Calculated results with some random noise added

## InGaZnO₄ (#10), Zn_Ga–V_O complex, modeled as an ordered alloy
approximate hybrid DFT (HSE06) results
association energy for Zn_Ga (q = -1) + V_O (q = 0) → (Zn_Ga-V_O) (q = -1) (positive if bound): 0.51 eV

## GaAs, O_As–V_Ga complex
approximate hybrid DFT (HSE06) results
remark: v_Ga can rearrange into a lower defect
association energy for neutral defects (positive if bound): 2.16 eV

## ordered Hf₀.₅Zr₀.₅O₂ (#7), W_Hf–Y_Zr complex, modeled as an ordered alloy
approximate hybrid DFT (HSE06) results
association energy for W_Hf (q = 0) + Y_Zr (q = -1) → (W_Hf-Y_Zr) (q = -1) (positive if bound): 0.55 eV

## monoclinic ZrO₂ (#14), Ca_Zr–Ca_Zr complex
approximate hybrid DFT (HSE06) results
remark: the host may rearrange around Ca_Zr–Ca_Zr(0); the host may rearrange around Ca_Zr(0)
association energy for neutral defects (positive if bound): 0.69 eV

## bixbyite In₂O₃, Mo_In–N_O complex
approximate hybrid DFT (HSE06) results
association energy for Mo_In (q = +2) + N_O (q = 0) → (Mo_In-N_O) (q = +2) (positive if bound): 2.46 eV

## Ge, B_Ge–V_Ge complex
approximate hybrid DFT (HSE06) results
association energy for B_Ge (q = -1) + V_Ge (q = 0) → (B_Ge-V_Ge) (q = -1) (positive if bound): -0.1 eV

## zinc-blende ZnS (F-43m), Ag on Zn's site next to a vacancy of Zn
approximate hybrid DFT (HSE06) results
remark: Ag_Zn–v_Zn can rearrange into a lower defect
association energy for Ag_Zn (q = -1) + V_Zn (q = -2) → (Ag_Zn-V_Zn) (q = -3) (positive if bound): -1.25 eV

## InP, Be_In–Sn_In complex
approximate hybrid DFT (HSE06) results
association energy for Fermi level in the middle of the gap (positive if bound): 0.28 eV

## alpha-Al₂O₃ (#167), Y_Al–Zn_Al complex
approximate hybrid DFT (HSE06) results
association energy for Fermi level in the middle of the gap (positive if bound): -0.14 eV

## zinc-blende SiGe (F-43m), Sn on Ge's site next to a vacancy of Si, an ordered alloy
approximate hybrid DFT (HSE06) results
remark: Sn_Ge(0) can rearrange into a lower defect
association energy for Sn_Ge (q = 0) + V_Si (q = 0) → (Sn_Ge-V_Si) (q = 0) (positive if bound): 1.29 eV

## wurtzite BeO (P63mc), F on O's site next to Li on Be's site
approximate hybrid DFT (HSE06) results
association energy for neutral defects (positive if bound): 9.1 eV

## ZnO, N_O–S_O complex
approximate hybrid DFT (HSE06) results
remark: N_O–S_O can rearrange into a lower defect
association energy for N_O (q = +1) + S_O (q = 0) → (N_O-S_O) (q = +1) (positive if bound): 1.22 eV